Within ML-r²SCAN, Cu$_{4}$Pt$_{5}$Ti [Cmmm] is found to have a plasma frequency ω$_{p}$ of 4.87 eV.